Machine-learned estimates follow: all values approximate what the named method would give, and none is a calculation or measurement. Some random noise has been added.

What does ML-DFT-r2SCAN give for the impurity-modified work of separation of Cu(111)/corundum-type In2O3(01-12) with Cr at an areal density of 8.7 nm^-2 between film and substrate (remark: not checked against measurements)? 2.09 J/m2.
[ML-DFT-r2SCAN] The relaxed interfacial work of separation for Hf-terminated HfB2(0001) covered first with a sheet density of 1.3e15 C atoms per cm² and then with Pb(111) (remark: not checked against measurements) is 0.89 J/m2.
For a system consisting of the Al(001)/corundum-type Al2O3(0001) boundary decorated with an amount of Cr equivalent to 0.42 ML (remark: not checked against measurements), the ML-DFT-r2SCAN impurity-modified work of separation is 1.2 J/m2.
Applied to an overlayer of Au(001) on MoO2(010) with S at a coverage of 1 ML at the buried interface (remark: this method has passed no lab check, and failed one on pairs that react), ML-r2SCAN+rVV10 gives the separation energy per unit area (after relaxation, impurity kept on the side that minimizes the energy) as about 0.78 J/m2.
ML-DFT-r2SCAN predicts the impurity-modified work of separation for Pt3Sn(111) on V-terminated VB2(0001) with B at 6.0 atoms per nm² where the two meet (remark: not checked against measurements) to be 4.41 J/m2.
Q: What is the ML-DFT-r2SCAN work of adhesion (energy per area to part the interface into relaxed surfaces, leaving the impurity where the energy is lower) for Cu(111) deposited over 12.7 atoms/nm² of Cl on Si-terminated W5Si3(110) (remark: not checked against measurements)? A: about 1.2 J/m2.
Note that the ML-r2SCAN+rVV10 relaxed work of separation for the Cd(0001)-on-CaO(110) interface carrying Cl at a dose of 9.7e14 cm^-2 (remark: this method failed a lab check: a work of adhesion's change between two substrates) is 1.71 J/m2.
For TaB(111) covered first with 6.1 Mg atoms per square nanometre and then with Ga(010) (remark: this method has passed no lab check, and failed one on pairs that react), the ML-r2SCAN+rVV10 relaxed work of separation (impurity left on the energetically preferred surface) is 2.5 J/m2.
If you need the relaxed adhesion energy (work per area to split the interface, minimized over which surface keeps the impurity) for the Au(001)/V-terminated VB2(0001) interface after the addition of a sheet density of 4.3e14 Mn atoms per cm² (remark: this method has passed no lab check, and failed one on pairs that react), ML-r2SCAN+rVV10 gives 4.0 J/m2.
Entry for Ir(001) bonded to β-gallia-type Ga2O3(100) with 8.5e14 Ti atoms per square centimetre in between (remark: not checked against measurements): ML-DFT-r2SCAN relaxed film-substrate work of separation = 2.1 J/m2.
For W(110) in contact with N-terminated tungsten carbide-type TaN(10-12) across an interface containing H at 0.17 monolayer coverage (remark: this method has passed no lab check, and failed one on pairs that react), the film-substrate work of separation (including relaxation, with the impurity remaining on the surface where it is more stable) at the ML-r2SCAN+rVV10 level of theory is 3.7 J/m2.
With exchange and correlation described by ML-r2SCAN+rVV10, the impurity-modified work of separation for the interface between Nb(110) and tetragonal zirconia-type ZrO2(101) containing 2.9 atoms/nm² of F (remark: this method failed a lab check: a work of adhesion's change between two substrates) is 1.41 J/m2.
If ML-r2SCAN+rVV10 is used for an overlayer of Na(110) on B-terminated ZrB2(0001) with B at a coverage of 1.33 ML at the buried interface (remark: this method has passed no lab check, and failed one on pairs that react), the resulting relaxed work of separation (impurity left on the energetically preferred surface) is 1.9 J/m2.
According to ML-DFT-r2SCAN, the relaxed separation energy per unit area for the Cu(001)/VN(110) stack with 4.9 atoms/nm² of C between the layers (remark: not checked against measurements) equals 2.0 J/m2.
Using ML-DFT-r2SCAN, we find that the relaxed work of separation (impurity left on the energetically preferred surface) for Ca(001) on β-gallia-type Ga2O3(100) with Cl at a coverage of 1/3 ML between them (remark: not checked against measurements) is 1.3 J/m2.
